Surrogate-model predictions

At the ML-predicted HSE06 level, Re on W's site next to Ti on W's site in bulk 2H-WS2 shows a binding energy with the Fermi level at the valence band's top of 0.38 eV.
According to ML-estimated HSE06, Se on P's site next to Si on P's site in zinc-blende GaP (space group F-43m) has a binding energy in the neutral charge state of 2.56 eV.